Estimates from a network trained on simulations for known or invented materials (not simulated directly):

With ML-r2SCAN meta-GGA, we obtain for Ba and Ge on each other's sites in Ba$_{2}$GeO$_{4}$ in Pnma, #62 (charge: 0) a defect formation energy E$_{form}$ of a closely spaced antisite pair of 6.79 eV.